amorphous Se₇₁Ge₂₉ by ML-r2SCAN+D3 (remark: a learned potential made the glass) → energy of formation (E_form) -0.15 eV atom⁻¹
ordered MgSn₀.₅Ge₀.₅N₂ [Pmn2₁] by ML-DFT (r2SCAN) → bulk modulus 148 GPa
ordered K₀.₅Na₀.₅AgCl₂ [I4̄2m] by ML-r2SCAN+rVV10 → effective hole mass 1.08 m₀
MgPtTeO6 [P42nm] by ML-DFT (r2SCAN) → shear modulus of elasticity 94 GPa
Cr₃Nb gate electrode on hafnium oxide by ML-DFT (r2SCAN) (remark: a learned potential made the glass; this method failed a lab check) → effective workfunction Φ_eff 3.84 eV
GaAsSb (Sb content 12.5%)/In₀.₁₂₅Al₀.₈₁₂₅Ga₀.₀₆₂₅As₀.₅Sb₀.₅ heterojunction, pseudomorphic on GaAs(001) by ML-HSE06 + SOC (remark: this method failed a lab check) → valence band offset ΔEv (positive if lower in the second layer) -0.12 eV
rhodium(001)/ceria(111) by ML-r2SCAN+rVV10 with HSE06 band edges → barrier height ΦBn 0.91 eV
Zn0.9375Cd0.0625S0.6875Te0.3125/Al0.6875Ga0.3125As on In0.0625Al0.9375As(001) by ML-HSE06 + SOC (remark: this method failed a lab check) → valence band offset ΔEv (positive if lower in the second layer) -0.26 eV
IrAlPt₂(101̄0) surface [P6₃/mmc] by ML-DFT (r2SCAN) → specific surface energy 1.94 J/m²
Mg₂BaF₆(0 0 1) surface [P4/mmm] by ML-r2SCAN+rVV10 → specific surface energy 0.66 J/m²
magnesium tungstate [I4₁/amd] by ML-DFT (r2SCAN) (remark: without LO-TO splitting) → highest-frequency Γ mode without LO–TO splitting 996 cm-1
amorphous Te₄₃Sb₃₅Se₁₆As₆ by ML-r2SCAN with HSE06's shift (remark: a learned potential made the glass; this method failed a lab check) → predicted Tauc optical gap 0.77 eV
PdFeTe₂O₆ [Cmmm], temp. 300 K by ML-r2SCAN+U → lattice thermal conductivity κl in the absence of isotopic disorder 5.3 W/mK
Ti5AlFePdC2 [P4/mmm] by ML-DFT (r2SCAN) → predicted bandgap 0.00 eV
AlScMgSe₄(1 0 0) surface [Pnma] by ML-DFT (r2SCAN) → IP 6.39 eV
NpCa₆O₁₂(101̄0) surface [R3̄] by ML-DFT (r2SCAN) → IP 4.69 eV
Ba6La6CoNiPt4 [P21/c] by ML-DFT (r2SCAN) → shear modulus of elasticity 10.0 GPa
Zr3NbO [Cmcm] by ML-DFT (r2SCAN) → average linear thermal expansion coefficient at 300 K 7.3 ×10⁻⁶ K⁻¹
ordered ZnSn₀.₅Ge₀.₅P₂ [I4̄], antimony-for-germanium substitution (Sb_Ge) by ML-hybrid DFT (HSE06) (remark: further charges may be stable) → trap level Et − Ev (0/+) 1.43 eV
ytterbium disilicide [I4₁/amd], Si_Yb–Yb_Si double antisite, charge: 0 by ML-DFT (r2SCAN) → swap energy ΔE_swap for two nearby atoms 4.20 eV
Sr3AlSb3 [Pnma] by ML-r2SCAN+rVV10 → bulk modulus 37.2 GPa
amorphous La₂O₃-TiO₂-HfO₂ (molar ratio 26.6:48.1:25.3) by ML-r2SCAN+rVV10 (remark: a learned potential made the glass) → mass per unit volume 6.10 g/cc
C₁₂H₁₄Br₂N₂HgS [P1̄] by ML-r2SCAN+rVV10 → effective hole mass 6.0 m₀
Ba3ScZn2InWO11 [C2] by ML-DFT (r2SCAN) (remark: without LO-TO splitting) → highest-frequency Γ mode without LO–TO splitting 786 cm-1